This document contains no calculations or measurements, only machine-learned estimates of what each named method would give. Some random noise has been added.

Estimated r2SCAN predicts the work of separation (relaxed, with the impurity staying on whichever surface gives the lower energy) for Al(001) bonded to ZrO2(100) (polar orthorhombic hafnia structure) with 3.9e14 N atoms per square centimetre in between (remark: not checked against measurements) to be 1.6 J/m2.
For an overlayer of Pt(111) on B-ended aluminium diboride-type TiB2(0001) with C at a dose of 9.0e14 cm^-2 at the buried interface (remark: not checked against measurements), estimated r2SCAN gives the relaxed work of separation (impurity left on the energetically preferred surface) as 2.27 J/m².
Within estimated r2SCAN, the relaxed interfacial work of separation for Mg(0001) on rhombohedral oxyfluoride-type YOF(0001) with F at a dose of 4.6e14 cm^-2 trapped beneath the film (remark: not checked against measurements) comes to about 0.6 J/m².
The table lists the estimated r2SCAN relaxed work of adhesion for In(101) on MoB2(10-14) (rhombohedral MoB2 structure) with 13.9 N atoms per square nanometre trapped beneath the film (remark: not checked against measurements) as 1.1 J/m2.
For a system consisting of the Cr(110)/MnP-type NiGe(210) junction incorporating 11.0 atoms of H per square nanometre (remark: this method has passed no lab check, and failed one on pairs that react), the estimated r2SCAN+rVV10 relaxed separation work (lower of the values for leaving the impurity on the film or on the substrate) is 1.6 J/m2.
Estimated r2SCAN | Li2O(110) (antifluorite structure) coated with Zn(0001), with 1.2e15 atoms/cm² of B at the boundary (remark: not checked against measurements) | work of separation (relaxed, with the impurity staying on whichever surface gives the lower energy) | about 1.0 J/m²
Result for the Ga(010)-on-rutile-type TiO2(110) interface carrying 0.56 ML of P (remark: this method failed a lab check: a work of adhesion's change between two substrates), estimated r2SCAN+rVV10 level, relaxed work of separation (cost per unit area of detaching the film, with the impurity on the more favourable face): 0.73 J/m².
Modelling CuZn(110) on rock salt-type MgO(110) with an amount of Cl equivalent to 0.17 ML where the two meet (remark: not checked against measurements) with estimated r2SCAN, one finds that the relaxed adhesion energy (work per area to split the interface, minimized over which surface keeps the impurity) is 1.00 J/m2.
For the Cu(111)/CaO(001) (rock salt structure) junction incorporating B at a dose of 7.5e14 cm^-2 (remark: not checked against measurements), the estimated r2SCAN work of separation (relaxed, with the impurity staying on whichever surface gives the lower energy) is about 1.7 J/m2.
